Source of all values: a machine-learned model estimating the named method's output, not calculations or measurements. Some random noise has been added.

If ML-predicted DFT-HSE06 is used for ML WS2 with the N adatom sitting right next to an added Cr atom on top of the layer (remark: all defects neutral), the resulting defect-defect binding energy is 4.4 eV.
The ML-predicted DFT-HSE06 prediction for the association energy (neutral pair from neutral constituents, isolated defects minus complex) of a vacant O site adjacent to Ge incorporated on the La sublattice in A-La₂O₃ is about 1.80 eV.
Here the pairing energy for neutral defects (isolated defects minus complex) for the Co_{i}–Zn_{i} pair in ZnTe is given by ML-predicted DFT-HSE06 as 1.8 eV.
For the binding energy Eb (positive = bound) for neutral pair from neutral constituents for P on As's site next to Ti on Al's site in zinc-blende AlAs (F-43m), the ML-predicted DFT-HSE06 value is about 0.7 eV.
Q: What is the ML-predicted DFT-HSE06 binding energy Eb (neutral defects, isolated defects minus complex) for a S–Sc defect pair (SO–ScBe) in wurtzite beryllium oxide? A: -0.2 eV.
The ML-predicted DFT-HSE06 prediction for the association energy (neutral defects, positive = bound) of a B–H defect pair (B<sub>Ge</sub>–H<sub>O</sub>) in tetragonal GeO<sub>2</sub> is 1.7 eV.
Evaluating the pair binding energy for neutral pair from neutral constituents (positive = bound) for the germanium–tungsten complex (Ge_{C}–W_{C}) in diamond (carbon) with ML-predicted DFT-HSE06 gives -0.6 eV.
Our ML-predicted DFT-HSE06 estimate of the binding energy E$_b$ (neutral pair from neutral constituents, isolated defects minus complex) for Re on Sc's site next to interstitial O in cubic Sc2O3 (Ia-3) is 2.2 eV.
Estimated pair binding energy (neutral pair from neutral constituents, positive means attraction) for a nearest-neighbor Mg_{Ga}–Ti_{i} pair in CuAu-I ordered GaInAs2 (an ordered alloy) (ML-predicted DFT-HSE06): 1.3 eV.
With ML-predicted DFT-HSE06, the association energy (neutral pair from neutral constituents, energy released on pairing) for a substitutional Si impurity at the Se site adjacent to Au in an interstitial position (Si_Se–Au_i) in zinc(II) selenide (ZnSe) is 1.9 eV.
For the binding energy (positive if they attract) (between neutral defects) of palladium incorporated on the hafnium sublattice adjacent to carbon incorporated on the oxygen sublattice (Pd_Hf–C_O) in HfO2 (Pca21), ML-predicted DFT-HSE06 yields about 1.9 eV.
Question: For an interstitial Sc atom complexed with As on the O site in sinoite (Si2N2O), what is the binding energy Eb (neutral defects, energy cost of separating the pair) in ML-predicted DFT-HSE06? Answer: 5.0 eV.
